Within ML-DFT (r2SCAN), one indium and one zirconium atom with their lattice sites swapped in In4Zr3C6 [No. 166] (charge: 0) is found to have a ΔE for site exchange of a nearby atom pair of 2.81 eV.

Ge and Cr on each other's sites in Cr6GaGe [Pm-3] (charge: 0) was studied in ML-DFT (r2SCAN), where its ΔE for site exchange of a nearby atom pair equals 1.31 eV.

One zinc and one niobium atom with their lattice sites swapped in ZnNbAs [No. 189] (charge: 0) was studied in ML-DFT (r2SCAN), where its ΔE for site exchange of a nearby atom pair equals 2.16 eV.

One carbon and one potassium atom with their lattice sites swapped in Re6KC11 [No. 2] (charge: 0) was studied in ML-DFT (r2SCAN), where its ΔE for site exchange of a nearby atom pair equals 7.36 eV.

Within ML-r2SCAN+rVV10, Cl and O on each other's sites in GePO3Cl [P21/c] (charge: 0) is found to have a ΔE for site exchange of a nearby atom pair of 2.25 eV.

Al and Cr on each other's sites in SrMg2CrAl [I-4m2] (charge: 0) was studied in ML-DFT (r2SCAN), where its ΔE for site exchange of a nearby atom pair equals 0.02 eV.

One manganese and one cobalt atom with their lattice sites swapped in Co2Mn [No. 63] (charge: 0) was studied in ML-DFT (r2SCAN), where its ΔE for site exchange of a nearby atom pair equals 0.48 eV.

Within ML-DFT (r2SCAN), one chromium and one boron atom with their lattice sites swapped in Cr3B [No. 225] (charge: 0) is found to have a ΔE for site exchange of a nearby atom pair of 3.24 eV.